Estimated by a model fitted to DFT

crystal & theory & remark & result \\
\hline
hexagonal PdTe(0001) grown on orthorhombic Li2PdO2(001) & surrogate r2SCAN+rVV10 & this method failed a lab check: work of separation & work of separation (WoS) 0.4 J/m2 \\
Ag(001)/anti-rutile-type Ti2N(110) & surrogate r2SCAN+rVV10 & this method has passed no lab check, and failed one on pairs that react & interfacial cleavage energy 2.6 J/m2 \\
Pmn21 Cu2HgSiS4(010) on P-3m1 Pr2O2Se(01-11) & surrogate r2SCAN+rVV10 & - & work of separation (WoS) 0.6 J/m2 \\
Fm-3m Cs2ZrCl6(100) on R-3c Cr2O3(01-12) & surrogate r2SCAN+rVV10 & - & work of separation (WoS) 0.3 J/m2 \\
P213 RhSi(100) on Pm-3m NbRh3(110) & surrogate r2SCAN+rVV10 & - & work of separation (WoS) 3.8 J/m2 \\
Fd-3m ZnRh2O4(100) on F-43m NbRuSb(100) & surrogate r2SCAN+rVV10 & - & work of separation (WoS) 3.4 J/m2 \\
CsCl-type TbMg(100) grown on B2 NdCd(110) & surrogate r2SCAN+rVV10 & - & work of separation (WoS) 2 J/m2 \\
Al(111)/trigonal boria-type B2O3(01−11) & surrogate r2SCAN+rVV10 & this method failed a lab check: a work of adhesion's change between two substrates & interfacial cleavage energy 0.3 J/m2 \\
orthorhombic AlInN2(010) [wurtzite (10-10)] grown on tetragonal Sr3Ti2O7(001) & surrogate r2SCAN+rVV10 & - & work of separation (WoS) 1 J/m2 \\
cubic MgPd(110) grown on trigonal BaMg2P2(0001) & surrogate r2SCAN+rVV10 & this method failed a lab check: work of separation & work of separation (WoS) 1.2 J/m2 \\
Fm-3m Ir2P(110) on P63/mmc Mg(0001) & surrogate r2SCAN+rVV10 & - & work of separation (WoS) 3.1 J/m2 \\
orthorhombic V3B4(001) grown on rhombohedral Bi4Se3(0001) & surrogate r2SCAN+rVV10 & - & work of separation (WoS) 2.3 J/m2 \\
MAX-phase Zr2InN(0001) grown on tetragonal YSi2(103) & surrogate r2SCAN+rVV10 & - & work of separation (WoS) 3.3 J/m2 \\
cubic BaMoO3(100) grown on AlB2-type ThNi2(0001) & surrogate r2SCAN+rVV10 & - & work of separation (WoS) 2.9 J/m2 \\
cubic ErSb(100) grown on hcp Er(0001) & surrogate r2SCAN+rVV10 & - & work of separation (WoS) 2.1 J/m2 \\
tetragonal Ba2ZrO4(001) grown on tetragonal PbTiO3(210) & surrogate r2SCAN+rVV10 & - & work of separation (WoS) 1.5 J/m2 \\
orthorhombic TiGe2(010) grown on CsCl-type TiRe(111) & surrogate r2SCAN+rVV10 & - & work of separation (WoS) 4.5 J/m2 \\
rhombohedral MgPdF6(01-12) grown on tetragonal Ba2PbO4(110) & surrogate r2SCAN+rVV10 & - & work of separation (WoS) 1 J/m2 \\
β-Co(111) grown on hexagonal InN(0001)A & surrogate r2SCAN+rVV10 & this method failed a lab check: work of separation & work of separation (WoS) 2.9 J/m2 \\
inverse perovskite Ti3AlN(110) grown on cubic BAs(110) & surrogate r2SCAN+rVV10 & this method failed a lab check: work of separation & work of separation (WoS) 3.3 J/m2 \\
cubic PtSn2(111) grown on 3C-Ag(100) & surrogate r2SCAN+rVV10 & - & work of separation (WoS) 1.5 J/m2 \\
CsCl-type HoMg(100) grown on zircon-type TaBO4(110) & surrogate r2SCAN+rVV10 & this method failed a lab check: work of separation & work of separation (WoS) 2.3 J/m2 \\
MgCu2-type YNi2(100) grown on hexagonal NbAu2(11-20) & surrogate r2SCAN+rVV10 & - & work of separation (WoS) 3.6 J/m2 \\
trigonal NiTe2(0001) grown on trigonal BaZnO2(10-10) & surrogate r2SCAN+rVV10 & this method failed a lab check: work of separation & work of separation (WoS) 0.7 J/m2 \\